melt-quenched amorphous Ga17Sb8Se40Te35
functional: an ML model of a learned potential
density: 5.17 g cm⁻³

CsRb2Se3 (space group P-1), Cs vacancy, in the growth that favours it most
functional: ML-r2SCAN+rVV10 with HSE06 band edges
remark: further charges may be stable
defect formation energy at mid-gap: 0.57 eV

Tb5Al3CuSbAu2 (space group I4/mcm)
functional: ML-r2SCAN
modulus of rigidity (G): 42.3 GPa

RhSn contact on ZnTe(001)
functional: ML-r2SCAN with HSE06 band edges
remark: this method failed a lab check
n-type Schottky barrier height: 1.30 eV

Mn2Ge (space group Pm), (001) surface plane
functional: ML-RPBE
RPBE adsorption energy of H: -0.26 eV

Cr3Ga on SiGe(001)
functional: ML-r2SCAN
interface energy: 1.39 J/m2

WFeB4 (space group I2_13)
functional: ML-r2SCAN
plasma energy: 2.41 eV

Ti2PdN (space group Cmcm), (010) surface plane
functional: ML-r2SCAN
surface energy: 1.80 J/m2

U(P2S6)2 (space group I4_1/a)
functional: ML-r2SCAN+rVV10
ΔHf: -0.55 eV/atom

Au(111) coating on Hf-ended orthorhombic perovskite-structured SrHfO3(010)
functional: ML-r2SCAN+rVV10 with HSE06 band edges
n-type Schottky barrier height: 3.30 eV

Nb2Co9Cu (space group C2/m)
functional: ML-r2SCAN
ΔHf: 0.02 eV/atom

LaZn4 contact on Ge(110)
functional: ML-r2SCAN with HSE06 band edges
remark: this method failed a lab check
n-type Schottky barrier height: 0.54 eV

Hf4ON3 (space group R-3m)
functional: ML-r2SCAN
ρ(300 K): 41.0 μΩ-cm

amorphous Al0.9Mg0.1O1.05N0.26 in contact with Si3Ge
functional: ML-r2SCAN with hybrid band edges
remark: a learned potential made the glass; this method failed a lab check
conduction band step from Si3Ge to Al0.9Mg0.1O1.05N0.26: 1.58 eV

CaAl2SiN4 (space group P3_121), Si antisite on the Al site
functional: ML-HSE06
remark: further charges may be stable
(1+/0) CTL above the VBM: 4.61 eV

Ag2GeTe2S (space group Cmc21), Ni on Ge's site
functional: ML-HSE06
remark: further charges may be stable
(0/1-) CTL above the VBM: 0.07 eV

MgTi2Ga5Fe6Mo8 (space group Pmmm)
functional: ML-r2SCAN
plasma energy: 2.32 eV

MgB7(011) [Imma]/MgMoN2(0001) [P6_3/mmc] interface, coincidence cell 3
functional: ML-r2SCAN+rVV10
remark: this method failed a lab check
work of separation: 2.58 J/m2

P2/c GdTaO4(001) on Pna21 LiB3O5(100)
functional: ML-r2SCAN+rVV10 with HSE06 band edges
remark: 4f levels left out
valence band step from LiB3O5 to GdTaO4: 0.60 eV

Hf6RePb2 (space group P-62m), (10-10) surface plane
functional: ML-r2SCAN+rVV10
workfunction: 4.09 eV

melt-quenched amorphous Ge32Te36S32
functional: ML-r2SCAN+rVV10
remark: a learned potential made the glass
density: 4.30 g cm⁻³

amorphous Si52Fe27Zr16B5 oxynitride with 45% N
functional: ML-r2SCAN+rVV10
remark: a learned potential made the glass
density: 3.76 g cm⁻³

Hg0.6875Mg0.3125Se/ZnTe on InP(001)
functional: ML-HSE06 + SOC
remark: this method failed a lab check
conduction band step from Hg0.6875Mg0.3125Se to ZnTe: 1.72 eV

Sr5InAg5 (space group P-6m2)
functional: ML-r2SCAN
plasma energy: 2.85 eV

MgFe5Co5Si2 (space group P-43m)
functional: ML-r2SCAN
ρ(300 K): 11.9 μΩ-cm

melt-quenched amorphous Ge20In9S60Te11
functional: ML-r2SCAN+rVV10
remark: a learned potential made the glass
E: 19.9 GPa

Sb (space group R-3m), dilute Pd solute
functional: ML-r2SCAN+rVV10
impurity solution energy relative to its pure element: 0.13 eV

Nb3Pt contact on ZnO(000-1)
functional: ML-r2SCAN with HSE06 band edges
remark: this method failed a lab check
n-type Schottky barrier height: 0.20 eV

Ni2In2Ge (space group P-3m1), (0001) surface plane
functional: an ML model of the study of adsorption in HSE06+D4 (starting from r2SCAN's structures)
energy change on hydrogen adsorption using the HSE06 hybrid functional with Grimme's D4 dispersion: -0.29 eV

Pt3Rh deposited on amorphous SiO2
functional: ML-r2SCAN
remark: a learned potential made the glass
unrelaxed W_sep: 0.46 J/m2

C5H5BrCuN3O2 (space group P2_1/c)
functional: ML-r2SCAN+rVV10
modulus of rigidity (G): 7.8 GPa

Fe3Cu2Ge2S8 (space group I-42m)
functional: ML-HSE06
optical permittivity ε_opt: 6.87